# Approximate values from a learned model for known or invented materials

orthorhombic CuF₈Ta (No. 18), F vacancy
functional: ML-DD-RSH-CAM
remark: further charges may be stable
trap level E_t − E_v (0/−1): 5.64 eV

monoclinic SrSeO₃ (strontium selenite) (No. 11), substitutional Li on the Sr site
functional: ML-r²SCAN with HSE06 band edges
remark: further charges may be stable
trap level E_t − E_v (0/−1): 1.22 eV

tetragonal ThOSe (thorium oxyselenide) (No. 129), substitutional Zr on the Th site
functional: ML-DD-RSH-CAM
remark: further charges may be stable
trap level E_t − E_v (0/−1): 1.85 eV

In6TeO12 (R-3), N on O's site
functional: ML-hybrid DFT (HSE06)
remark: further charges may be stable
trap level E_t − E_v (0/−1): 2.01 eV

cubic Ge₄Mg₇S₃Se₈ (No. 216), Se antisite on the Mg site
functional: ML-r²SCAN with HSE06 band edges
remark: further charges may be stable
trap level E_t − E_v (0/−1): 0.86 eV

trigonal Al₃SbTe₆ (No. 163), Sb antisite on the Te site
functional: ML-hybrid DFT (HSE06)
remark: further charges may be stable
trap level E_t − E_v (0/−1): 0.56 eV

C8H8Br2CoN4 (I4122), N vacancy
functional: ML-r²SCAN with HSE06 band edges
remark: further charges may be stable
trap level E_t − E_v (0/−1): 2.36 eV

ZnSe (P63mc), Pt on Zn's site
functional: ML-hybrid DFT (HSE06)
remark: further charges may be stable
trap level E_t − E_v (0/−1): 1.64 eV

tetragonal C₂CuNa (No. 82), substitutional Al on the C site
functional: ML-hybrid DFT (HSE06)
remark: further charges may be stable
trap level E_t − E_v (0/−1): 1.09 eV

monoclinic Al₂S₅SrZn (No. 14), Zn antisite on the Sr site
functional: ML-r²SCAN+rVV10 with HSE06 band edges
remark: further charges may be stable
trap level E_t − E_v (0/−1): 3.27 eV

monoclinic Ga₂S₃ (gallium(III) sulfide) (No. 9), substitutional Fe on the Ga site
functional: ML-r²SCAN with HSE06 band edges
remark: further charges may be stable
trap level E_t − E_v (0/−1): 1.42 eV

monoclinic ordered Mg₀.₅Zn₀.₅Sb₂ (No. 14), substitutional Li on the Mg site
functional: ML-hybrid DFT (HSE06)
remark: further charges may be stable
trap level E_t − E_v (0/−1): 0.00 eV

monoclinic Dy(IO₃)₃ (dysprosium iodate) (No. 14), substitutional N on the O site
functional: ML-DD-RSH-CAM
remark: further charges may be stable; 4f levels left out
trap level E_t − E_v (0/−1): 3.14 eV

monoclinic GeS₂ (germanium disulfide) (No. 14), substitutional Si on the S site
functional: ML-hybrid DFT (HSE06)
remark: further charges may be stable
trap level E_t − E_v (0/−1): 2.49 eV

orthorhombic Mg₂TiO₄ (magnesium orthotitanate) (No. 62), substitutional N on the O site
functional: ML-r²SCAN with HSE06 band edges
remark: further charges may be stable
trap level E_t − E_v (0/−1): 2.43 eV

hexagonal AlFeLa₃S₇ (No. 173), Al vacancy
functional: ML-hybrid DFT (HSE06)
remark: further charges may be stable
trap level E_t − E_v (0/−1): 0.59 eV